Within an ML model of a dielectric-dependent hybrid + SOC, Ca0.5Pb0.5Zr0.5Hf0.5O3/LaAl0.5Sc0.5O3 on Ca0.5Pb0.5Zr0.5Hf0.5O3(001) (remark: this method failed a lab check) is found to have a valence-band offset (Ca0.5Pb0.5Zr0.5Hf0.5O3 minus LaAl0.5Sc0.5O3) of 1.00 eV.
orthorhombic Cu6PdO8 (copper palladium oxide) (Immm) was studied in ML-DFT-r2SCAN, where its formation energy equals -0.65 eV atom⁻¹.
Within ML-DD-RSH-CAM, a Si(Ba) center in tetragonal NiBa3As2S2 (P-4m2) (remark: further charges may be stable) is found to have a charge-state transition level (+1/0) referenced to the VBM of 0.69 eV.
Within ML-r2SCAN with HSE06 band edges, a Ga(Sr) center in rhombohedral Sr2GaO2Br (R-3m) (at the chemical potential limit most favorable to the defect) (remark: further charges may be stable) is found to have a formation energy with the Fermi level at midgap of 1.64 eV.
Within ML-r2SCAN+rVV10 with HSE06 band edges, iridium(001) on a potassium magnesium fluoride (110) substrate is found to have a barrier height ΦBn of 4.10 eV.
The (100) surface plane of tetragonal Zr5TaGe4 (zirconium tantalum germanide) (P4/m) was studied in an ML model of the study of adsorption in HSE06+D4 (starting from r2SCAN's structures), where its energy of adsorption of CO from the D4-corrected HSE06 hybrid functional equals -3.23 eV.
Ga15Ni14Ge7BPt3 (Cm) was studied in ML-DFT-r2SCAN, where its bulk modulus K equals 144 GPa.
A neutral v(Sr) center in monoclinic Sr2Gd2O2Te3 (C2/m) (strontium chemical potential at its upper limit) was studied in ML-r2SCAN+rVV10, where its ΔEf equals 6.35 eV.
hexagonal Ba5V3O12I (P63/m) was studied in ML-DFT-r2SCAN, where its bulk modulus K equals 54 GPa.
Within ML-r2SCAN+rVV10, the indium monoselenide (0001) (P63/mmc)/ceria(110) interface (remark: this method failed a lab check) is found to have a work of separation of 0.35 J m-2.
Within ML-r2SCAN+U, AgScK4O8 (I-4) is found to have a CBM effective mass of 3.9 m_e.
Within ML-DFT-HSE06, tetragonal K2LaCoO4 (potassium lanthanum cobalt oxide) (I-4) is found to have an estimated E_gap of 3.03 eV.
Within ML-r2SCAN with HSE06's shift, Ga28S34Se20Te18 glass (remark: a learned potential made the glass; this method failed a lab check) is found to have an estimated Tauc gap of 1.08 eV.
a zinc telluride/Hg0.25Zn0.75Se0.1875Te0.8125 heterostructure, coherently strained to (001)-oriented ZnTe was studied in ML-HSE06 + SOC (remark: this method failed a lab check), where its conduction-band offset (Hg0.25Zn0.75Se0.1875Te0.8125 minus ZnTe) equals -0.75 eV.
Within ML-r2SCAN+rVV10 with HSE06 band edges, the hafnium triselenide (001)/antimony telluride (0001) heterojunction is found to have a valence-band offset (HfSe3 minus Sb2Te3) of -0.74 eV.
Within ML-G0W0 with spin-orbit coupling, tetragonal NH4AlSnO4 (I-4) is found to have an estimated E_gap of 6.14 eV.